According to ML-DFT (r2SCAN), Ag2Ga2Sb [P-3m1] has a bulk modulus of 67 GPa.
At the ML-r²SCAN+rVV10 level, the TiTe2/WSi2N4 monolayer junction shows an unrelaxed W_sep of 0.3 J/m2.
At the ML-hybrid DFT (HSE06) level, the (001) surface of SnSeO4·5H2O [P-1] (from the bulk band edges) shows an ionisation energy of 8.3 eV.
At the ML-DFT (r2SCAN) level, TaB2 on AlGaAs2(001) shows an interface energy of 1.3 J/m2.